Be2SiC2 in #185, temperature: 300 by ML-r2SCAN → κL (avg., isotopically pure, 300 K, r2SCAN-BTE) 71 W/(m·K)
Hg3O2Cl2 in #14, (10-1) slab by ML-r2SCAN → valence band maximum below the vacuum level 6.8 eV
AlTiGeO4(PO4) in P31, neutral O vacancy, O-rich by ML-HSE06 → formation energy E_f 3.2 eV
LiPd2Au in #123, (101) slab by ML-r2SCAN → surface energy per unit area 1.3 J/m2
BaZn3(CO3)4 in #155 by ML-r2SCAN → mh 3 m_e
Zr3SnMo2Ru2O16 in #6 by ML-HSE06 → predicted electronic band gap 1.3 eV
CaTa2Al5 in Immm by ML-r2SCAN → predicted electronic band gap 0.0 eV
trigonal MgBr2(0001) on a cubic Co(100) substrate by ML-r2SCAN+rVV10 (remark: this method failed a lab check) → separation work 0.4 J/m2